| Compound | Space group | Theory | Remark | Predicted direct band gap deformation potential ∂E_g,dir/∂ln V [eV] |
|---|---|---|---|---|
| NaNb3O8 | P21/m | ML-r²SCAN | - | -1.1 |
| C10H6CoN6KO8 | P-1 | ML-r2SCAN+rVV10 | - | 0.1 |
| NH4Ge(NH3)O(PO4) | P2_1, no. 4 | ML-r2SCAN+U+rVV10 | - | -3.3 |
| LiNd4AuO8 | Cmmm, no. 65 | ML-r²SCAN | 4f levels left out | -1.5 |
| Cd4TeS3 | R3m, no. 160 | ML-r²SCAN | - | -1.0 |
| Fe3Sb2O7Br | R3m, no. 160 | ML-r2SCAN+U | - | 0.6 |
| Ca3S3Cl2 | Cmcm | ML-r²SCAN | - | 0.7 |
| CuAuSe3S | P2_1/m, no. 11 | ML-r²SCAN | - | 1.2 |
| HgRh2S4 | Fd-3m, no. 227 | ML-r2SCAN+rVV10 | - | -0.9 |
| Be2CoH9C | R-3 | ML-r2SCAN+rVV10 | - | 0.6 |
| Zn3Si2P2Se4 | I-42d, no. 122 | ML-r²SCAN | - | 0.1 |
| Rb5Ba12LiTe10O5 | P-1, no. 2 | ML-r2SCAN+rVV10 | - | 0.9 |
| RbLuBeS3 | Cmcm | ML-r²SCAN | - | 1.6 |
| FrAsO3 | R-3 | ML-r²SCAN | - | -5.7 |
| Mn8AlSi15O40 | P1 | ML-r2SCAN+U | - | 2.1 |
| MgCu2O2 | I4_1/amd, no. 141 | ML-r²SCAN | - | 0.5 |
| C12H16N4K | C2/c | ML-r2SCAN+rVV10 | - | 0.4 |
| GeSi7As6 | C2/m, no. 12 | ML-r2SCAN+rVV10 | - | 2.8 |
| TlNbS2 | P6_3/mmc, no. 194 | ML-r²SCAN | - | 0.2 |
| Cr(SO4)F | C2/c | ML-r2SCAN+U | - | -3.7 |
| BaIrO4 | Cmc2_1, no. 36 | ML-r²SCAN | - | 0.5 |
| NaFeAl4O8 | P2/m | ML-r2SCAN+U | - | 0.0 |
| ZnMgS2 | P-4m2, no. 115 | ML-r²SCAN | - | -4.8 |
| InZrSbO6 | P2_1/c, no. 14 | ML-r2SCAN+rVV10 | - | -8.4 |
| C2F6BaN8O4 | C2/c, no. 15 | ML-r2SCAN+rVV10 | - | 0.8 |
| C4H4NaF4N2NbO | Cmce, no. 64 | ML-r2SCAN+rVV10 | - | 1.2 |
| In2W2O7 | P2_1/c, no. 14 | ML-r2SCAN+U | - | 5.8 |
| C8H6BrN3O | I-4c2, no. 120 | ML-r2SCAN+rVV10 | - | 1.3 |
| Tb3NiGaSe7 | P6_3, no. 173 | ML-r²SCAN | 4f levels left out | 1.4 |
| LuSc3C2S2 | P3m1, no. 156 | ML-r²SCAN | - | 2.2 |
| CrSb(TaO4)2 | P2_1/m, no. 11 | ML-r2SCAN+U | - | -0.5 |
| Ca5Mg4Bi2SbP3 | P3m1, no. 156 | ML-r2SCAN+rVV10 | - | -0.3 |